MnCoIrSb (F-43m), neutral missing cobalt atom, Co-rich by ML-r²SCAN => formation energy 0.0 eV
CdSnP2 (Pna21), neutral missing phosphorus atom, P-rich by ML-r²SCAN => formation energy 1.8 eV
Y2FeIr4Ga3 (P-4m2), neutral missing iron atom, Fe-rich by ML-r²SCAN => formation energy 1.3 eV
Ce(TeO3)2 (P21/c), neutral missing cerium atom, Ce-rich by ML-r²SCAN => formation energy 13.9 eV
CaCuP2O7 (P21/c), neutral missing calcium atom, Ca-rich by ML-r²SCAN => formation energy 10.9 eV
CeIn3I6 (P21/c), neutral missing iodine atom, I-rich by ML-r2SCAN+rVV10 => formation energy 2.5 eV
Pd6Pt2Sn (R-3m), neutral Pt vacancy, Pt-rich by ML-r²SCAN => formation energy 1.0 eV
GaHf3N5 (C2/m), neutral N vacancy, N-rich by ML-r²SCAN => formation energy 2.6 eV
MgS2O6Cl2 (P-3), neutral missing sulfur atom, S-rich by ML-r²SCAN => formation energy 6.3 eV
Y2AgSe (Cmcm), neutral missing silver atom, Ag-rich by ML-r²SCAN => formation energy 1.2 eV
TiNbCo4 (F-43m), neutral Co vacancy, Co-rich by ML-r²SCAN => formation energy 1.9 eV
Mo3TeO12 (P1), neutral missing tellurium atom, Te-rich by ML-r2SCAN+rVV10 => formation energy 8.6 eV
Na3NiCo3O8 (R-3m), neutral missing cobalt atom, Co-rich by ML-r²SCAN => formation energy 5.4 eV
BaZnZr2N4 (Cmcm), neutral missing barium atom, Ba-rich by ML-r2SCAN+rVV10 => formation energy 4.7 eV
H2ThN2 (P-3m1), neutral missing nitrogen atom, N-rich by ML-r²SCAN => formation energy 2.9 eV
SrMnTi2S6 (C2/m), neutral missing sulfur atom, S-rich by ML-r²SCAN => formation energy 2.7 eV
Sc3Ru2Pt (P4/mmm), neutral missing scandium atom, Sc-rich by ML-r²SCAN => formation energy 4.3 eV
Sr5Ac5Ta3V2Fe5O30 (Pc), neutral missing strontium atom, Sr-rich by ML-r2SCAN+U+rVV10 => formation energy 4.8 eV
Y3CH (C2/m), neutral C vacancy, C-rich by ML-r²SCAN => formation energy 1.5 eV
PbZn2F6 (P-31m), neutral missing lead atom, Pb-rich by ML-r²SCAN => formation energy 7.2 eV
AgGaO2 (P63/mmc), neutral missing silver atom, Ag-rich by ML-r²SCAN => formation energy 1.4 eV
TaPd3 (P21/m), neutral Ta vacancy, Ta-rich by ML-r2SCAN+rVV10 => formation energy 2.9 eV
GdIrSi (P213), neutral missing iridium atom, Ir-rich by ML-r²SCAN => formation energy 2.9 eV
TlFe2B3Se9 (P21/m), neutral Se vacancy, Se-rich by ML-HSE06+D3 => formation energy 1.2 eV
Ag2GeTe2Se (Cmc21), neutral missing silver atom, Ag-rich by ML-r2SCAN+rVV10 => formation energy 0.2 eV
Ta2Pd3S8 (Pbam), neutral missing sulfur atom, S-rich by ML-r2SCAN+rVV10 => formation energy 2.2 eV
MnB11S12O54 (P1), neutral missing manganese atom, Mn-rich by ML-r2SCAN+rVV10 => formation energy 9.3 eV
Cu2InBS4 (I-4), neutral missing sulfur atom, S-rich by ML-r²SCAN => formation energy 2.2 eV
LaGa2 (P6/mmm), neutral missing lanthanum atom, La-rich by ML-r²SCAN => formation energy 4.3 eV
Ba3Sc2P4 (Pnma), neutral missing phosphorus atom, P-rich by ML-r²SCAN => formation energy 3.6 eV
Bi3FeO6 (Cmc21), neutral missing iron atom, Fe-rich by ML-r²SCAN => formation energy 5.8 eV
BaRuO3 (Pnma), neutral missing oxygen atom, O-rich by ML-r²SCAN => formation energy 3.5 eV